Estimated by a model fitted to DFT

We ran ML-r2SCAN+rVV10 on the hexagonal Ti₂GaN(101̄0)/cubic ErMg(110) interface and found that its ideal work of separation is 2 J m-2.
We ran ML-r2SCAN+rVV10 on the tetragonal Li₂CN₂(101)/tetragonal AgYTe₂(100) interface and found that its ideal work of separation is 0.3 J m-2.
We ran ML-r2SCAN+rVV10 on Cmcm ScGe2(001) on Fm-3m Pt(100) and found that its ideal work of separation is 4.4 J m-2.
We ran ML-r2SCAN+rVV10 on the rhombohedral GaF₃(011̄2)/tetragonal RuIn₃(001) interface and found that its ideal work of separation is 0.9 J m-2.
We ran ML-r2SCAN+rVV10 on the tetragonal WB(001)/trigonal IrGe₄(0001) interface and found that its ideal work of separation is 2.8 J m-2.
We ran ML-r2SCAN+rVV10 on the tetragonal AgGaS₂(101)/tetragonal AlInAs₂(100) [zincblende (110)] interface and found that its ideal work of separation is 1.1 J m-2.
When P-3m1 Ta2C(0001) on P-3m1 Rb2PtC2(10-10) is calculated with ML-r2SCAN+rVV10 (remark: this method failed a lab check: work of separation), the ideal work of separation is 0.6 J m-2.
We ran ML-r2SCAN+rVV10 on Fd-3m LuIr2(111) on I4/mcm CoSn2(110) and found that its ideal work of separation is 3.3 J m-2.
We ran ML-r2SCAN+rVV10 on the tetragonal In(101)/hexagonal Y₅Si₃(0001) interface and found that its ideal work of separation is 2.3 J m-2.
We ran ML-r2SCAN+rVV10 on the tetragonal Ti₅Te₄(100)/trigonal Cs₂PtC₂(101̄0) interface (remark: this method failed a lab check: work of separation) and found that its ideal work of separation is 0.3 J m-2.
When the cubic Sr₃SnO(100)/cubic VIr₃(100) interface is calculated with ML-r2SCAN+rVV10, the ideal work of separation is 2.8 J m-2.
We ran ML-r2SCAN+rVV10 on the hexagonal MoN(112̄0)/orthorhombic Ca₂SnO₄(010) interface (remark: this method failed a lab check: work of separation) and found that its ideal work of separation is 2.2 J m-2.
When CuZn(110) on LiGaO2(010) (β-NaFeO2 structure) is calculated with ML-r2SCAN+rVV10 (remark: this method failed a lab check: a work of adhesion's change between two substrates), the ideal work of separation is 1.2 J m-2.
When the hexagonal Nb₃S₄(101̄0)/hexagonal Hf₅Ge₃(101̄0) interface is calculated with ML-r2SCAN+rVV10, the ideal work of separation is 2.4 J m-2.
When the Rh(001)/olivine-type BeAl₂O₄(100) interface is calculated with ML-r2SCAN+rVV10 (remark: this method failed a lab check: a work of adhesion's change between two substrates), the ideal work of separation is 2 J m-2.
When the cubic VIr₃(111)/cubic YMg(111) interface is calculated with ML-r2SCAN+rVV10, the ideal work of separation is 3.5 J m-2.
When the hexagonal NbAu₂(101̄1)/tetragonal ZnGa₂S₄(100) interface is calculated with ML-r2SCAN+rVV10 (remark: this method failed a lab check: work of separation), the ideal work of separation is 1.3 J m-2.
When the tetragonal ZnIn₂Se₄(100)/cubic KTaO₃(110) interface is calculated with ML-r2SCAN+rVV10, the ideal work of separation is 0.3 J m-2.
We ran ML-r2SCAN+rVV10 on the orthorhombic SrZrO₃(001)/cubic Ge(110) interface and found that its ideal work of separation is 1.3 J m-2.
When P63/mmc Zr(0001) on P21/c La2Si2O7(011) is calculated with ML-r2SCAN+rVV10 (remark: this method failed a lab check: work of separation), the ideal work of separation is 1.3 J m-2.
When the orthorhombic Cu₃Ge(100)/cubic ZrW₂(110) interface is calculated with ML-r2SCAN+rVV10, the ideal work of separation is 4.1 J m-2.
We ran ML-r2SCAN+rVV10 on the trigonal HfS₂(0001)/monoclinic PbTi₃O₇(001) interface and found that its ideal work of separation is 0.4 J m-2.
We ran ML-r2SCAN+rVV10 on the La(001)/scheelite-type SrMoO₄(112) interface (remark: this method failed a lab check: a work of adhesion's change between two substrates) and found that its ideal work of separation is 1.3 J m-2.
When the cubic Cr(110)/tetragonal Hf₂Si(211) interface is calculated with ML-r2SCAN+rVV10, the ideal work of separation is 3.6 J m-2.
When the hexagonal Hf(0001)/cubic ZrMo₂(100) interface is calculated with ML-r2SCAN+rVV10, the ideal work of separation is 4.2 J m-2.
We ran ML-r2SCAN+rVV10 on the cubic NbO(100)/monoclinic Ir₄Si₅(001) interface and found that its ideal work of separation is 3.7 J m-2.
When the cubic K₂O(110)/rhombohedral KYS₂(101̄4) interface is calculated with ML-r2SCAN+rVV10, the ideal work of separation is 0.8 J m-2.
We ran ML-r2SCAN+rVV10 on the cubic TaN(100)/cubic LuMg(111) interface and found that its ideal work of separation is 2.5 J m-2.
We ran ML-r2SCAN+rVV10 on the hexagonal Cr₂AlC(0001)/hexagonal BeO(0001)A interface (remark: this method failed a lab check: work of separation) and found that its ideal work of separation is 2.5 J m-2.
When Im-3m Na(100) on I41md NbAs(101) is calculated with ML-r2SCAN+rVV10, the ideal work of separation is 1.5 J m-2.
We ran ML-r2SCAN+rVV10 on Cmcm YSi(010) on Ibam Ti6Ge5(011) and found that its ideal work of separation is 2.2 J m-2.
We ran ML-r2SCAN+rVV10 on Im-3m Cs(111) on P63/mmc Ti(0001) and found that its ideal work of separation is 0.7 J m-2.